Formula; Space group; Case; Theory; Remark; Result
Rb3HgNi2F9; P-3m1, no. 164; -; ML-r²SCAN+U; -; energy of formation -2.5 eV per atom
Ag(001) on TiC(110) (rock salt structure); -; -; ML-r²SCAN+rVV10; this method failed a lab check; work of separation 2.4 J/m²
Y3Ga9Sb8P4(10-10); P-6, no. 174; -; ML-r²SCAN+rVV10; -; work function 4.3 eV
tetragonal dibarium magnesium disilicate; -; Li-for-Ba substitution (Li_Ba); ML-HSE06; further charges may be stable; transition level above valence band (0/-1) 0.9 eV
AlZrTaO6; P321, no. 150; -; ML-r2SCAN; without LO-TO splitting; top optical phonon 843 cm⁻¹
Sb3Y on amorphous SiO2; -; -; ML-r2SCAN; a learned potential made the glass; unrelaxed work of separation 0.4 J/m²
TiCd3(0001); P-6m2, no. 187; -; ML-r²SCAN+rVV10; -; surface energy 0.9 J/m²
Na3SrNdO5; C2/m, no. 12; -; ML-HSE06; 4f levels left out; estimated band gap 4.6 eV
MgVO3; P-3c1; (01-14) surface; ML-r2SCAN; -; ionization potential 4.4 eV
HfSb gate electrode on Al2O3, with 2 O/nm² at the interface; -; -; ML-r2SCAN; a learned potential made the glass; unrelaxed work of separation 2.0 J/m²
Ti0.6Hf0.4O1.45N0.36 deposited on GaN; -; -; ML-r²SCAN with hybrid band edges; "a learned potential made the glass; this method failed a lab check"; electron barrier 0.5 eV
RuMo on amorphous Al2O3 with 2 O/nm² between them; -; -; ML-r2SCAN; "a learned potential made the glass; this method failed a lab check"; effective work function 4.4 eV
ZrAs2CO9; P-3, no. 147; -; ML-r²SCAN+rVV10; -; energy of formation -1.8 eV per atom
BaGaGe2As3; Pm; -; ML-r²SCAN+rVV10; without LO-TO splitting; top optical phonon 293 cm⁻¹
Ga2SiF6; Pnnm; (010) surface; ML-r2SCAN; -; ionization potential 6.8 eV
R-3m PdCoO2(0001)/P2_1/c ZrO2(111); -; -; ML-r²SCAN+rVV10; this method failed a lab check; work of separation 2.3 J/m²
CoCu3; P4/nmm, no. 129; -; ML-r2SCAN; -; plasma frequency 6.7 eV
MgCeCl6; P-31c; (2-1-16) surface; ML-r²SCAN+rVV10; -; surface energy 0.2 J/m²
Fr3K2H5; P4/ncc, no. 130; -; ML-HSE06; -; estimated band gap 2.9 eV
ZnBaSi2B4; I-4; (110) surface; ML-r²SCAN+rVV10; -; surface energy 1.2 J/m²
NbPd6Tl; P4/mmm, no. 123; -; ML-r2SCAN; -; energy of formation -0.4 eV per atom
MnRhCuAu; P6_3/mmc, no. 194; -; ML-r2SCAN; -; energy of formation -0.2 eV per atom
Na8SnP4; Fd-3m, no. 227; -; ML-HSE06; -; estimated band gap 1.3 eV
BaAgSeF; P4/nmm, no. 129; N-for-Se substitution (N_Se); ML-r²SCAN with HSE06 band edges; further charges may be stable; transition level above valence band (0/-1) 1.2 eV